| Formula | Symmetry | System | Method | Remark | Result |
|---|---|---|---|---|---|
| CdHgTe2 | I-42d | - | ML-DFT (r2SCAN) | - | formation energy -0.38 eV per atom |
| CdInAlSe4 | I-4, #82 | - | ML-r²SCANh | - | clamped-ion dielectric permittivity ε(∞) 5.85 |
| amorphous Co54La29Sr9Si8 oxide | - | - | ML-r²SCAN+rVV10 | a learned potential made the glass | gravimetric density 5.52 g/cm3 |
| AlB | Cmcm, #63 | - | ML-r²SCAN+rVV10 | - | compression modulus 151 GPa |
| Rb3Y2ZnAgGeS8 | Fddd, #70 | - | ML-r²SCAN and r²SCAN+rVV10 | - | static dielectric constant ε_0 10.6 |
| Ta2Ga3PdF18 | Pnnm, #58 | - | ML-DFT (r2SCAN) | - | m_h* 15.8 m0 |
| LaS in contact with Ga2AsSb(110) | - | - | ML-DFT (r2SCAN) | - | specific interface energy γ_i 0.48 J/m2 |
| Zn2SiS3 | P-1, #2 | - | ML-r²SCAN and r²SCAN+rVV10 | - | static dielectric constant ε_0 8.8 |
| amorphous 75GeO2-25Y2O3 (mol%) | - | - | ML-r²SCAN+rVV10 | a learned potential made the glass | E_form -2.56 eV per atom |
| Sc5Si3 in contact with Si(001), with P segregation | - | - | ML-DFT (r2SCAN) | - | specific interface energy γ_i 0.46 J/m2 |
| LaYO3 | Pnma, #62 | O diffusion via vacancies, ion charge: -2, path: the easiest | ML-HSE06 on a learned potential's paths | - | diffusion energy barrier 0.44 eV |
| Ti2AlN(0001) [P63/mmc]/ZnTe(110) [F-43m] Schottky contact, fit 2 | - | - | ML-r²SCAN+rVV10 with HSE06 band edges | this method failed a lab check | electron barrier height 0.54 eV |
| Zn2AsN3(110) slab | Cmc21, #36 | from the bulk band edges | ML-hybrid DFT (HSE06) | - | VBM depth below vacuum 6.63 eV |
| amorphous Si79Y21 oxide | - | - | ML-hybrid DFT (HSE06) | a learned potential made the glass | estimated gap with tail states 5.94 eV |
| CuAuSc2Se4 | I-42m, #121 | - | ML-DFT (r2SCAN) | without LO-TO splitting | highest optical phonon frequency at Γ 269 cm^-1 |
| Ni2GaTaO6 | R3, #146 | - | ML-DFT (r2SCAN) | - | ε_∞ (r2SCAN) 5.01 |
| single-layer BiOCl/Fe(110) | - | - | ML-r²SCAN+rVV10 | - | unrelaxed work of adhesion 0.65 J/m2 |
| BiSbO4 | C2/c, #15 | - | ML-DFT (r2SCAN) | - | average linear thermal expansivity at T = 300 K 7.7 ppm/K |
| a-Ge4Te33Se63 | - | - | ML-r²SCAN with HSE06's shift | a learned potential made the glass; this method failed a lab check | estimated E_g (Tauc) 0.89 eV |
| β-Al0.75In0.25GaO3/β-Al0.5Ga1.5O3 on β-Ga2O3(010) | - | - | an ML model of a dielectric-dependent hybrid+SOC | this method failed a lab check | conduction band step from β-Al0.75In0.25GaO3 to β-Al0.5Ga1.5O3 -0.04 eV |
| BaRuFe(001) slab | P4/nmm, #129 | - | ML-RPBE | - | RPBE adsorption energy of N -0.25 eV |
| NaBr·H2S | Cmcm, #63 | - | ML-DFT (r2SCAN) | - | clamped-ion dielectric permittivity ε(∞) 2.80 |
| LuAlO3 | R-3c, #167 | - | ML-DFT (r2SCAN) | - | average linear thermal expansivity at T = 300 K 7.4 ppm/K |
| Hf5Ni11O32 | I-4m2, #119 | - | ML-r²SCAN+rVV10 | - | formation energy -1.68 eV per atom |